Machine-learning estimates, not calculations

compound  functional  remark  work per unit area to separate the interface into two free surfaces [J/m2]
hexagonal PtSb(10-10)/L21 Co2FeAl(110) interface  ML-estimated r2SCAN+rVV10  -  2.67
tetragonal Co2B(101)/cubic Laves phase ScNi2(100) interface  ML-estimated r2SCAN+rVV10  -  4.12
tetragonal ScPO4(110)/rhombohedral MgTiO3(01-12) interface  ML-estimated r2SCAN+rVV10  -  0.91
A15 Cr3Si(100)/tetragonal Ta2Si(211) interface  ML-estimated r2SCAN+rVV10  -  4.42
bcc Li(110)/P-AuBr(001) interface  ML-estimated r2SCAN+rVV10  this method failed a lab check: work of separation  1.46
P63/mmc Cr2AlC(10-10) on Pbca ZnSb(010)  ML-estimated r2SCAN+rVV10  this method failed a lab check: work of separation  1.15
hexagonal Cd(10-10)/cubic ZrMo2(110) interface  ML-estimated r2SCAN+rVV10  -  2.82
hexagonal Ti2GaC(0001)/fluorite-type NiSi2(110) interface  ML-estimated r2SCAN+rVV10  -  4.35